# Properties predicted by machine learning

With ML-GGA-PBEsol, we obtain for TaV2Te5Pd3O10 (P3m1, No. 156) an estimated band gap E_g of 0.0 eV.
Calculations on Zn4Cu2Ag4IrPd (P-4, No. 81) with ML-r²SCAN yield a bare plasma frequency ω_pl of 5.7 eV.
With ML-r2SCAN with HSE06 band edges, we obtain for Au2Bi on BP(110) (remark: this method failed a lab check) an n-type Schottky barrier of 1.3 eV.
With ML-r²SCAN, we obtain for Zr6Al2Ga5C5 (P4/mmm, No. 123) a bare plasma frequency ω_pl of 3.6 eV.